## PbCaGa₂N₄ (space group I4̄2m, no. 121)
ML-r2SCAN meta-GGA results
bulk modulus: 130 GPa

## Nb6Se13 (space group C2/m)
ML-r2SCAN meta-GGA results
bulk modulus: 32.7 GPa

## ZrCo₂RhB (space group P4/mmm, no. 123)
ML-r2SCAN meta-GGA results
bulk modulus: 204 GPa

## Ca3La6Bi6Te9As8 (space group Cc)
ML-r2SCAN+rVV10 results
bulk modulus: 49.1 GPa

## TiCr₂Mn₃ (space group P4/mmm, no. 123)
ML-r2SCAN meta-GGA results
bulk modulus: 81 GPa

## alpha-Cu₂As₂O₇
ML-r2SCAN meta-GGA results
bulk modulus: 76 GPa

## NiHg₇Sb₈P₈ (space group P1, no. 1)
ML-r2SCAN+rVV10 results
bulk modulus: 36.3 GPa

## Ba₂ScNbO₆ (space group Fm3̄m, no. 225)
ML-r2SCAN meta-GGA results
bulk modulus: 160 GPa

## In₁₈As₁₅Se₄ (space group R3, no. 146)
ML-r2SCAN+rVV10 results
bulk modulus: 50.8 GPa

## HV₃O₈ (space group P1, no. 1)
ML-r2SCAN+D4 results
bulk modulus: 41.5 GPa

## NiTeIr₁₁S₆O₃₀F₃ (space group P1, no. 1)
ML-r2SCAN meta-GGA results
bulk modulus: 65 GPa

## Nd₄Sb₃O (space group I4̄2d, no. 122)
ML-r2SCAN meta-GGA results
bulk modulus: 64 GPa

## Al₅V₆Cu₂Si₉Pt₁₈ (space group P4/mmm, no. 123)
ML-r2SCAN meta-GGA results
bulk modulus: 200 GPa

## ScHfSn (space group P6₃/mmc, no. 194)
ML-r2SCAN meta-GGA results
bulk modulus: 94 GPa

## Ca₂AlZn₂CuS₆ (space group Cmce, no. 64)
ML-r2SCAN meta-GGA results
bulk modulus: 64 GPa

## Y2TaAl2Zn3SnN9 (space group Cc)
ML-r2SCAN meta-GGA results
bulk modulus: 153 GPa

## Mg₅SiRh₂ (space group P4/ncc, no. 130)
ML-r2SCAN meta-GGA results
bulk modulus: 80 GPa

## Be4ZrN4 (space group P2/c)
ML-r2SCAN meta-GGA results
bulk modulus: 203 GPa

## Li₃VP₂ (space group I4₁md, no. 109)
ML-r2SCAN meta-GGA results
bulk modulus: 53 GPa

## Ru₂In₃ (space group Immm, no. 71)
ML-r2SCAN meta-GGA results
bulk modulus: 140 GPa

## DyGa₂ (space group P6/mmm, no. 191)
ML-r2SCAN meta-GGA results
bulk modulus: 84 GPa

## Rb₂LaCl₅ (space group Pnma, no. 62)
ML-r2SCAN meta-GGA results
bulk modulus: 19.9 GPa

## Sr₆Ti₃Nb₅N₁₄ (space group C2, no. 5)
ML-r2SCAN meta-GGA results
bulk modulus: 148 GPa

## Ta4VRu3 (space group P4/mmm)
ML-r2SCAN meta-GGA results
bulk modulus: 255 GPa